Rough figures, taken from calculations and perturbed at random.

The approximate r2SCAN result for the partition energy E_part (in In0.5Al0.5As − in In0.5Ga0.5As) of interfacial As-site O in the In0.5Al0.5As/In0.5Ga0.5As(001) heterostructure (1.44×10¹⁴ per cm²) is about -0.9 eV.
Method: approximate r2SCAN; property: E(impurity in Si0.5Ge0.5) − E(impurity in Si); structure: an interstitial H atom at the Si0.5Ge0.5-on-Si(001) interface (1.69×10¹⁴ per cm²) (remark: the alloy is an ordered stand-in); value: about 0.06 eV.
Here the E(impurity in Si0.5Ge0.5) − E(impurity in Ge) for an interstitial Na atom at the Si0.5Ge0.5-on-Ge(001) interface (1.55×10¹⁴ per cm²) (remark: the alloy is an ordered stand-in) is given by approximate r2SCAN as -0.12 eV.
For Pb substituting for Ge or Si at the Si/Si0.75Ge0.25(001) interface (1.66×10¹⁴ per cm²) (remark: the alloy is an ordered stand-in), the dopant energy in bulk Si relative to bulk Si0.75Ge0.25 expected from approximate HSE06 is about 0.1 eV.
The E(impurity in Si0.75Ge0.25) − E(impurity in Si) that approximate HSE06 assigns to an interstitial H atom at the Si0.75Ge0.25-on-Si(110) interface (1.19×10¹⁴ per cm²) (remark: the alloy is an ordered stand-in) is about 0.06 eV.
